Machine-learning estimates, not calculations

hexagonal La2O3 (space group P-3m1), B_La-S_O complex by ML-estimated DFT-HSE06 (remark: shallow levels aren't counted) -> transition level above valence band (+6/+4) 1.19 eV
4H-SiC (space group P63mc), Na on C's site next to interstitial O by surrogate DFT-HSE06 (remark: shallow levels aren't counted) -> transition level above valence band (+1/0) 1.48 eV
ordered Hf0.5Zr0.5O2 (space group Pc), Sr_Hf-F_i complex, chemically ordered alloy by surrogate DFT-HSE06 (remark: shallow levels aren't counted) -> transition level above valence band (-1/-3) 1.86 eV
cubic In2O3, F_O-O_i complex by ML-predicted DFT-HSE06 (remark: shallow levels aren't counted) -> transition level above valence band (+1/-1) 1.63 eV